Estimates for ideal, clean interfaces

Compound  Theory  Remark  Work per unit area to separate the interface into two free surfaces [J/m²]
CaPdF6(01-12) with a MgTiO3(0001) overlayer  ML-predicted r²SCAN+rVV10  -  0.77
InAs(110) with a ScS(100) overlayer  ML-predicted r²SCAN+rVV10  this method failed a lab check: work of separation  0.74
LaGa2(0001) with a CoGa3(111) overlayer  ML-predicted r²SCAN+rVV10  -  2.57
Pt2Ge3(201) with a Ta2Te3(20-1) overlayer  ML-predicted r²SCAN+rVV10  -  0.7
P-6m2 WC(10-10) on P-6m2 WN(10-10)  ML-predicted r²SCAN+rVV10  -  3.54
Pm-3m CoGa(110) on Pm-3m LuMg(100)  ML-predicted r²SCAN+rVV10  -  3.2
TiN(100) with a Pt2Ge(10-11) overlayer  ML-predicted r²SCAN+rVV10  -  1.93
KH(100) with a PbTe(100) overlayer  ML-predicted r²SCAN+rVV10  -  0.35
Ba4As2O(001) with a CoPt(100) overlayer  ML-predicted r²SCAN+rVV10  this method failed a lab check: work of separation  1.81
Ca3GeO(121) with an Y6WO12(01-12) overlayer  ML-predicted r²SCAN+rVV10  -  1.41
HfIr3(100) with a Co2Al9(001) overlayer  ML-predicted r²SCAN+rVV10  -  7.49
ThCl4(001) with a Ti3AlC(110) overlayer  ML-predicted r²SCAN+rVV10  this method failed a lab check: work of separation  1.62